Predictions of a model fitted to DFT for possibly hypothetical materials

We ran ML-r²SCAN+rVV10 on Si30.6Zr9.7O17.9N41.8 glass (remark: a learned potential made the glass) and found that its Young's modulus (Y) is 174 GPa.

We ran ML-HSE06 on interstitial H (H_i) in monoclinic strontium vanadium nitride (Sr5V2N6) (C2/c, #15) (remark: further charges may be stable) and found that its charge-state transition level (+1/0) referenced to the VBM is 0.74 eV.